Compound  Method  Electron Schottky barrier [eV]
interface between Ir(001) and BaO-terminated BaZrO3(001)  ML-r2SCAN+rVV10 with HSE06 band edges  1.89